Approximate values from a learned model for known or invented materials (not calculations):

YCo2B2 (space group I4/mmm) was studied in ML-r2SCAN, where its resistivity ρ at 300 K equals 12 micro-ohm cm.
Within ML-r2SCAN, the zirconium platinum germanide Zr3Pt4Ge2 (space group P-62m, no. 189) is found to have a resistivity ρ at 300 K of 92 micro-ohm cm.
ScMnAl intermetallic (space group Pnma, no. 62) was studied in ML-r2SCAN, where its resistivity ρ at 300 K equals 83 micro-ohm cm.
the lithium yttrium arsenide Li3Y4As (space group R-3m, no. 166) was studied in ML-r2SCAN, where its resistivity ρ at 300 K equals 96 micro-ohm cm.